Machine-learning estimates, not calculations

crystal	space group	case	theory	pairing energy (positive if bound) for (O_i-vanadium_i)′′ from O_i′′ + vanadium_i^× [eV]
beta-Si3N4	P63/m	interstitial O next to interstitial vanadium (V, which isn't a vacancy)	ML-estimated HSE06	0.81